Estimated by a model fitted to DFT

Formula	Symmetry	System	Functional	Remark	Result
ordered Hf$_{0.5}$Zr$_{0.5}$O$_{2}$	Pc	Al$_{\mathrm{Hf}}$-Na$_{\mathrm{Hf}}$, ordered arrangement of the alloy atoms	surrogate DFT-HSE06	-	binding energy (positive if they attract) (between neutral defects) 1.41 eV
monoclinic HfO2	P21/c	Re on Hf's site next to Ti on Hf's site	ML-predicted DFT-HSE06	-	binding energy (positive if they attract) (Re_Hf(+1) + Ti_Hf(0) → Re_Hf–Ti_Hf(+1)) 0.07 eV
monoclinic ZrO$_{2}$	-	Be$_{\mathrm{Zr}}$-Li$_{\mathrm{Zr}}$	estimated DFT-HSE06	-	binding energy (positive if they attract) (Be_Zr(0) + Li_Zr(0) → Be_Zr–Li_Zr(0)) 1.53 eV
wurtzite BeO	-	Hf diffusing interstitially, q = 0	estimated DFT-HSE06	-	migration barrier 1.83 eV
cubic In$_{2}$O$_{3}$	-	Cr$_{\mathrm{i}}$-N$_{\mathrm{i}}$	ML-DFT-HSE06	-	binding energy (positive if they attract) (Cr_i(+2) + N_i(+1) → Cr_i–N_i(+3)) 0.22 eV
α-quartz SiO2	P3221	Sn on Si's site next to a vacancy of Si	ML-estimated DFT-HSE06	-	binding energy (positive if they attract) (Sn_Si(0) + v_Si(-2) → Sn_Si–v_Si(-2)) 1.91 eV
AlN (aluminum nitride)	-	N$_{\mathrm{i}}$-Ni$_{\mathrm{i}}$	estimated DFT-HSE06	-	binding energy (positive if they attract) (Fermi level at mid-gap) 1.38 eV
4H-SiC	-	Cl$_{\mathrm{C}}$-Te$_{\mathrm{Si}}$	ML-estimated DFT-HSE06	shallow levels aren't counted	transition level above valence band (+5/+4) 0.25 eV
ZnTe (zinc telluride)	-	Zr$_{\mathrm{Zn}}$-V$_{\mathrm{Zn}}$	ML-DFT-HSE06	-	binding energy (positive if they attract) (Fermi level at mid-gap) 1.34 eV
β-Si3N4	P63/m	B on Si's site next to C on N's site	surrogate DFT-HSE06	-	binding energy (positive if they attract) (B_Si(0) + C_N(+1) + h⁺ → B_Si–C_N(+2)) 1.6 eV
rhombohedral LaAlO$_{3}$	-	Y$_{\mathrm{Al}}$-Cu$_{\mathrm{i}}$	ML-estimated DFT-HSE06	-	binding energy (positive if they attract) (Y_Al(0) + Cu_i(+3) → Y_Al–Cu_i(+3)) 0.22 eV
GaN (gallium nitride)	-	Fe$_{\mathrm{Ga}}$-W$_{\mathrm{Ga}}$	ML-predicted DFT-HSE06	-	binding energy (positive if they attract) (Fermi level at the valence band's top) -0.05 eV